These calculated values have been blurred a little, so none is exact.

For zirconium hopping between interstitial positions in α-quartz GeO₂ (net charge +4), the migration energy (Em) parallel to [0 0 1] at the approximate HSE06 level of theory is about 0.91 eV.
Checked the approximate HSE06 E_mig for 3D diffusion for La migration by the interstitial mechanism in Cu2O (Pn-3m, cuprite, charge +3) (remark: The lowest form's or the saddle's largest moves, in the smaller cell and then in HSE06, add up to over 0.8 Å, so HSE06's value is less sure) and got about 0.13 eV.
In approximate HSE06, the migration energy (Em) parallel to [0 1 0] associated with arsenic-vacancy-assisted migration of arsenic-site sulfur in ordered zinc-blende InGaAs₂ (doubly positive) (remark: The search reached its limit of time before it had tried every likely hop, so a lower path is likelier than usual; The guest and the vacancy have formal charges of one sign, so they may repel, and be kept together only by the definition) is 1.9 eV.
In the case of oxygen-vacancy-assisted migration of oxygen-site chlorine in monoclinic ZrO₂ (triply positive), the barrier to migration along the (1 0 0) plane from approximate r²SCAN is about 1.81 eV.
System: S migration by the interstitial mechanism in Y2O3 (Ia-3, bixbyite, charge +2); functional: approximate r²SCAN; E_mig for 3D diffusion: about 1.28 eV.
The approximate r²SCAN prediction for the E_mig for 3D diffusion of nitrogen hopping between interstitial positions in zinc-blende GaSb (singly negative) (remark: r2SCAN's barrier changed by -0.35 eV from the smaller supercell to the larger, so it may not be converged in the cell's size; The final single points moved r2SCAN's barrier by +0.31 eV, so it depends on the k-points, or on which electronic state a run finds) is about 1.14 eV.
Our approximate HSE06 estimate of the migration energy (Em) parallel to [0 0 1] for Y migration by the vacancy mechanism in HfO2 (P21/c, monoclinic, on Hf's site, paired with a vacancy of Hf, charge -5) (remark: The guest and the vacancy have formal charges of one sign, so they may repel, and be kept together only by the definition) is about 2.5 eV.
With approximate HSE06, the E_mig for 3D diffusion for ruthenium hopping between interstitial positions in 3C-SiC (doubly positive) is about 3.8 eV.
For nitrogen hopping between interstitial positions in diamond-cubic Ge (singly negative) (remark: At the lowest form or the saddle a carrier is only weakly bound, and spreads over much of the supercell), approximate r²SCAN gives the E_mig for 3D diffusion as about 0.58 eV.
